A fitted model's guesses for known or invented materials (not simulated directly)

Task: estimate the ML-hybrid DFT (HSE06) result for a-Ge<sub>0.71</sub>Ta<sub>0.29</sub>O<sub>x</sub>N<sub>y</sub> (N/(N+O) = 0.4) (remark: a learned potential made the glass).
Answer: predicted band gap (tail states included) 3.23 eV

Q: What does ML-r²SCAN+D3 give for a-As<sub>36</sub>Sb<sub>14</sub>Se<sub>50</sub> (remark: a learned potential made the glass)?
A: The predicted E<sub>g</sub> (without band tails) is 1.55 eV.

Task: estimate the ML-hybrid DFT (HSE06) result for amorphous Al69La28Ti3 oxide (remark: a learned potential made the glass).
Answer: predicted band gap (tail states included) 5.05 eV

Task: estimate the ML-r²SCAN+D3 result for a-Al<sub>6</sub>As<sub>52</sub>S<sub>31</sub>Se<sub>11</sub> (remark: a learned potential made the glass).
Answer: predicted E<sub>g</sub> (without band tails) 1.63 eV

Q: What does ML-DFT (r2SCAN) give for amorphous Si62Y24Ta14 oxide (remark: a learned potential made the glass)?
A: The predicted band gap (tail states included) is 4.19 eV.

Q: What does ML-hybrid DFT (HSE06) give for a-As<sub>45</sub>Co<sub>7</sub>Ge<sub>11</sub>Sb<sub>37</sub> (remark: a learned potential made the glass)?
A: The predicted E<sub>g</sub> (without band tails) is 1.52 eV.

Task: estimate the ML-hybrid DFT (HSE06) result for a-Al<sub>0.7</sub>Sr<sub>0.3</sub>O<sub>1.35</sub> (remark: a learned potential made the glass).
Answer: predicted band gap (tail states included) 4.92 eV

Q: What does ML-hybrid DFT (HSE06) give for amorphous Ge17As7Sb5Se50Te21 (remark: a learned potential made the glass)?
A: The predicted E<sub>g</sub> (without band tails) is 1.90 eV.

Q: What does ML-hybrid DFT (HSE06) give for a-Ge<sub>13</sub>Sb<sub>22</sub>Se<sub>65</sub> (remark: a learned potential made the glass)?
A: The predicted E<sub>g</sub> (without band tails) is 2.11 eV.

Task: estimate the ML-hybrid DFT (HSE06) result for amorphous Si72Al19Y9 oxide (remark: a learned potential made the glass).
Answer: predicted band gap (tail states included) 5.93 eV

Q: What does ML-hybrid DFT (HSE06) give for a-Si<sub>0.86</sub>Ti<sub>0.14</sub>O<sub>x</sub>N<sub>y</sub> (N/(N+O) = 0.29) (remark: a learned potential made the glass)?
A: The predicted band gap (tail states included) is 3.14 eV.

Task: estimate the ML-r²SCAN+D3 result for a-S<sub>12</sub>Si<sub>18</sub>Te<sub>70</sub> (remark: a learned potential made the glass).
Answer: predicted E<sub>g</sub> (without band tails) 1.17 eV

Q: What does ML-hybrid DFT (HSE06) give for a-Ta<sub>0.55</sub>Y<sub>0.23</sub>Al<sub>0.22</sub>O<sub>2.05</sub> (remark: a learned potential made the glass)?
A: The predicted band gap (tail states included) is 4.90 eV.

Task: estimate the ML-hybrid DFT (HSE06) result for a-La<sub>0.33</sub>Al<sub>0.32</sub>Ta<sub>0.23</sub>Si<sub>0.12</sub>O<sub>1.79</sub> (remark: a learned potential made the glass).
Answer: predicted band gap (tail states included) 5.33 eV

Task: estimate the ML-r²SCAN+D3 result for amorphous S28Al14Se36Te22 (remark: a learned potential made the glass).
Answer: predicted E<sub>g</sub> (without band tails) 1.18 eV

Task: estimate the ML-hybrid DFT (HSE06) result for a-Ge<sub>7</sub>S<sub>69</sub>Se<sub>10</sub>Si<sub>14</sub> (remark: a learned potential made the glass).
Answer: predicted E<sub>g</sub> (without band tails) 3.15 eV

Task: estimate the ML-hybrid DFT (HSE06) result for a-As<sub>16</sub>Se<sub>55</sub>Si<sub>29</sub> (remark: a learned potential made the glass).
Answer: predicted E<sub>g</sub> (without band tails) 2.67 eV

Q: What does ML-hybrid DFT (HSE06) give for a-Si<sub>0.89</sub>Ti<sub>0.11</sub>O<sub>x</sub>N<sub>y</sub> (N/(N+O) = 0.35) (remark: a learned potential made the glass)?
A: The predicted band gap (tail states included) is 3.11 eV.

Q: What does ML-DFT (r2SCAN) give for a-Si<sub>0.5</sub>Y<sub>0.37</sub>Mg<sub>0.13</sub>O<sub>1.685</sub> (remark: a learned potential made the glass)?
A: The predicted band gap (tail states included) is 4.61 eV.

Task: estimate the ML-hybrid DFT (HSE06) result for a-Sr<sub>0.62</sub>Si<sub>0.34</sub>Ta<sub>0.04</sub>O<sub>1.4</sub> (remark: a learned potential made the glass).
Answer: predicted band gap (tail states included) 4.97 eV

Q: What does ML-DFT (r2SCAN) give for amorphous Al54Se46 oxide (remark: a learned potential made the glass)?
A: The predicted band gap (tail states included) is 3.43 eV.

Task: estimate the ML-hybrid DFT (HSE06) result for a-Ge<sub>29</sub>S<sub>46</sub>Si<sub>25</sub> (remark: a learned potential made the glass).
Answer: predicted E<sub>g</sub> (without band tails) 2.21 eV

Q: What does ML-DFT (r2SCAN) give for a-Sr<sub>0.58</sub>Si<sub>0.42</sub>O<sub>1.42</sub> (remark: a learned potential made the glass)?
A: The predicted band gap (tail states included) is 4.06 eV.

Task: estimate the ML-DFT (r2SCAN) result for amorphous As56La24Y20 oxide (remark: a learned potential made the glass).
Answer: predicted band gap (tail states included) 3.78 eV

Task: estimate the ML-hybrid DFT (HSE06) result for a-Si<sub>0.85</sub>Ti<sub>0.15</sub>O<sub>x</sub>N<sub>y</sub> (N/(N+O) = 0.28) (remark: a learned potential made the glass).
Answer: predicted band gap (tail states included) 3.15 eV

Task: estimate the ML-DFT (r2SCAN) result for amorphous Si45Al35Er20 oxide (remark: a learned potential made the glass).
Answer: predicted band gap (tail states included) 4.51 eV

Task: estimate the ML-hybrid DFT (HSE06) result for amorphous Si72Y28 oxynitride with 34% N (remark: a learned potential made the glass).
Answer: predicted band gap (tail states included) 4.54 eV

Task: estimate the ML-DFT (r2SCAN) result for amorphous Al61Si20Sr19 oxide (remark: a learned potential made the glass).
Answer: predicted band gap (tail states included) 4.20 eV

Q: What does ML-r²SCAN+D3 give for a-As<sub>29</sub>Sb<sub>8</sub>Se<sub>63</sub> (remark: a learned potential made the glass)?
A: The predicted E<sub>g</sub> (without band tails) is 1.60 eV.

Q: What does ML-hybrid DFT (HSE06) give for a-Si<sub>0.6</sub>Al<sub>0.27</sub>Ta<sub>0.13</sub>O<sub>1.93</sub> (remark: a learned potential made the glass)?
A: The predicted band gap (tail states included) is 5.12 eV.

Task: estimate the ML-r²SCAN+D3 result for amorphous As15Sb11Te38Se36 (remark: a learned potential made the glass).
Answer: predicted E<sub>g</sub> (without band tails) 1.11 eV

Q: What does ML-DFT (r2SCAN) give for amorphous Se47Sc28La25 oxynitride with 30% N (remark: a learned potential made the glass)?
A: The predicted band gap (tail states included) is 2.61 eV.